Surrogate-model predictions

crystal & case & method & remark & -2/-4 ionization level above the VBM [eV] \\
\hline
monoclinic ZrO2 & C on Zr's site next to Si on O's site & ML-estimated HSE06 & shallow levels aren't counted & 4.74 \\